Surrogate-model predictions

According to ML-estimated r²SCAN+rVV10, Pm-3m NbRh3(110) on P21/m ZrTe3(10-1) has an ideal work of separation (W_sep) of 2.77 J/m2.
According to ML-estimated r²SCAN+rVV10, P3121 Te(10-10) on P212121 BaSiO3(001) has an ideal work of separation (W_sep) of 0.29 J/m2.
According to ML-estimated r²SCAN+rVV10, FePd(101) on IrGe4(0001) has an ideal work of separation (W_sep) of 2.72 J/m2.
According to ML-estimated r²SCAN+rVV10, Ni3N(0001) on NbAs(103) has an ideal work of separation (W_sep) of 3.26 J/m2.
At the ML-estimated r²SCAN+rVV10 level, Hf3Si2(111) on Ti2AlC(0001) shows an ideal work of separation (W_sep) of 3.8 J/m2.
According to ML-estimated r²SCAN+rVV10, Pnma IrGe(011) on Pnma Ni2Si(101) has an ideal work of separation (W_sep) of 3.13 J/m2.
At the ML-estimated r²SCAN+rVV10 level, Ir2P(100) on VIr3(111) shows an ideal work of separation (W_sep) of 5.38 J/m2.
According to ML-estimated r²SCAN+rVV10, Nb(110) on NdTe(100) has an ideal work of separation (W_sep) of 2.03 J/m2.
At the ML-estimated r²SCAN+rVV10 level, Ir(111) on PtSn(10-11) shows an ideal work of separation (W_sep) of 3.19 J/m2.
According to ML-estimated r²SCAN+rVV10, MgI2(0001) on BAs(110) has an ideal work of separation (W_sep) of 0.21 J/m2.
According to ML-estimated r²SCAN+rVV10, Fm-3m ScSb(100) on I4/mmm Ca4As2O(001) (remark: this method failed a lab check: work of separation) has an ideal work of separation (W_sep) of 0.54 J/m2.
According to ML-estimated r²SCAN+rVV10, RuAl(111) on LiI(100) (remark: this method failed a lab check: work of separation) has an ideal work of separation (W_sep) of 1.13 J/m2.
At the ML-estimated r²SCAN+rVV10 level, R-3m AgScO2(01-12) on Pnma BaCl2(100) shows an ideal work of separation (W_sep) of 0.46 J/m2.
At the ML-estimated r²SCAN+rVV10 level, PtCoO2(0001) on HfRu(110) shows an ideal work of separation (W_sep) of 6.25 J/m2.
According to ML-estimated r²SCAN+rVV10, C2/m Hf2Te(001) on P-62m CaP(10-10) (remark: this method failed a lab check: work of separation) has an ideal work of separation (W_sep) of 1.65 J/m2.
According to ML-estimated r²SCAN+rVV10, Pb(100) on GaAsO4(01-12) (remark: this method failed a lab check: work of separation) has an ideal work of separation (W_sep) of 0.73 J/m2.
According to ML-estimated r²SCAN+rVV10, RuB2(110) on NaHF2(01-12) (remark: this method failed a lab check: work of separation) has an ideal work of separation (W_sep) of 0.69 J/m2.
At the ML-estimated r²SCAN+rVV10 level, Zn(10-10) on BeO(0001)A (remark: this method failed a lab check: work of separation) shows an ideal work of separation (W_sep) of 0.91 J/m2.
At the ML-estimated r²SCAN+rVV10 level, In(101) on TiO2-ended BaTiO3(001) (cubic perovskite structure) (remark: this method failed a lab check: a work of adhesion's change between two substrates) shows a separation work of 0.84 J/m2.
According to ML-estimated r²SCAN+rVV10, Ag2BaSnSe4(010) on rhombohedral InSe(0001) has an ideal work of separation (W_sep) of 0.22 J/m2.
At the ML-estimated r²SCAN+rVV10 level, Nb3Te4(10-10) on β-W(100) shows an ideal work of separation (W_sep) of 2.74 J/m2.
At the ML-estimated r²SCAN+rVV10 level, TeO2(110) on trigonal SiO2(10-11) shows an ideal work of separation (W_sep) of 2.51 J/m2.
At the ML-estimated r²SCAN+rVV10 level, fcc Co(100) on TaB2(10-12) shows an ideal work of separation (W_sep) of 3.9 J/m2.
At the ML-estimated r²SCAN+rVV10 level, Ta2GaC(0001) on Mo2GaC(0001) shows an ideal work of separation (W_sep) of 6.75 J/m2.